Estimated by a model fitted to DFT

We ran surrogate r2SCAN on S migration by the vacancy mechanism in CdTe [F-43m] (zinc-blende, on Te's site, paired with a vacancy of Te, charge 0) and found that its diffusion barrier is 1.59 eV.
We ran estimated r2SCAN on the Br interstitial with charge +3 in In2O3 (bixbyite) and found that its activation energy for migration is 1.5 eV.
We ran ML-r2SCAN on mobile interstitial As in charge state +3 in AlN [P63mc] (wurtzite) and found that its kinetic barrier to long-range diffusion is 1.7 eV.
We ran ML-estimated r2SCAN on Hf_Si–V_Si pair in the +1 charge state in silicon and found that its migration barrier is 2.35 eV.
We ran ML-predicted r2SCAN on Zr(i) in charge state +4 in YOF [R-3m] (rhombohedral) and found that its rate-limiting migration barrier is 2.44 eV.
When the +1 state of interstitially diffusing La in C [Fd-3m] (diamond-cubic) is calculated with ML-estimated r2SCAN, the migration barrier is 3.12 eV.
We ran ML-r2SCAN on substitutional Se on the C sublattice diffusing with a C vacancy in rock-salt TiC and found that its migration barrier is 4.48 eV.
We ran estimated r2SCAN on diffusing Cr interstitials carrying total charge +4 in SnO2 (rutile) and found that its migration energy is 1.31 eV.
We ran estimated HSE06 on substitutional Cl on the C sublattice diffusing with a C vacancy in charge state +1 in 4H-SiC and found that its activation energy for migration is 4.16 eV.
When the interstitial Te atom in the 0 charge state in GeO2 (rutile) is calculated with ML-estimated r2SCAN, the migration energy is 0.81 eV.
When Sb migration by the interstitial mechanism in TiO2 [P42/mnm] (rutile, charge +3) is calculated with ML-estimated r2SCAN, the long-range migration barrier is 1.44 eV.
We ran ML-estimated HSE06 on the -1 state of mobile interstitial Br in GaP (zinc-blende) and found that its diffusion barrier is 0.9 eV.
We ran ML-r2SCAN on interstitial Ru atoms with charge +4 in polar orthorhombic HfO2 and found that its diffusion barrier is 3.08 eV.
We ran ML-r2SCAN on mobile interstitial C in the -1 charge state in GaAs (zinc-blende) and found that its migration barrier is 0.81 eV.
We ran ML-estimated r2SCAN on the -1 state of mobile interstitial B in ZrO2 (tetragonal) and found that its migration energy is 1.62 eV.
When migration of interstitial Ge in YF3 [Pnma] (orthorhombic, charge +2) is calculated with surrogate r2SCAN, the migration energy is 1.45 eV.
When mobile interstitial N in charge state +1 in Al2O3 [R-3c] (corundum) is calculated with estimated HSE06, the migration enthalpy is 2.73 eV.
We ran ML-r2SCAN on diffusing Ni interstitials carrying total charge +4 in tetragonal SrTiO3 and found that its migration barrier is 2.34 eV.
We ran ML-r2SCAN on Li hopping via vacancies in Ag [Fm-3m] (fcc, on Ag's site, paired with a vacancy of Ag) and found that its diffusion barrier is 0.47 eV.
When P migration by the interstitial mechanism in ZnTe [F-43m] (zinc-blende, charge +1) is calculated with ML-predicted r2SCAN, the hopping barrier for long-range diffusion is 0.53 eV.
We ran ML-predicted r2SCAN on P on Ni moving with a neighbouring V_Ni in orthorhombic NiSi and found that its migration enthalpy is 2.13 eV.
We ran estimated r2SCAN on Sr_i carrying total charge +2 in BAs (zinc-blende) and found that its long-range migration barrier is 1.94 eV.
We ran surrogate r2SCAN on S migration by the interstitial mechanism in Cu2O [Pn-3m] (cuprite, charge 0) and found that its migration energy is 0.5 eV.
When diffusing Ta interstitials with charge +4 in HfSiO4 (zircon-type) is calculated with ML-estimated r2SCAN, the energy barrier for diffusion (excluding formation) is 0.99 eV.